Approximate values from a learned model for real and hypothetical materials:

an ML model of a dielectric-dependent hybrid with spin–orbit coupling run on β-Al1.25In0.5Ga0.25O3/β-(AlxGa1−x)2O3 (x = 0.25) heterojunction, pseudomorphic on β-Al0.25Ga1.75O3(010) (remark: this method failed a lab check) finished: electron barrier from β-Al1.25In0.5Ga0.25O3 into β-Al0.5Ga1.5O3 = 0.12 eV